a-Hf0.76P0.24Ox
functional: ML-r2SCAN+rVV10
remark: a learned potential made the glass
density: 7.40 g/cm^3

a-La0.66Na0.26B0.08Ox
functional: ML-r2SCAN+rVV10
remark: a learned potential made the glass
density: 5.47 g/cm^3

a-Hf0.42B0.27La0.18Ba0.13Ox
functional: ML-r2SCAN+rVV10
remark: a learned potential made the glass
density: 6.58 g/cm^3

a-Hf0.58Ti0.33Nb0.09Ox
functional: ML-r2SCAN+rVV10
remark: a learned potential made the glass
density: 7.31 g/cm^3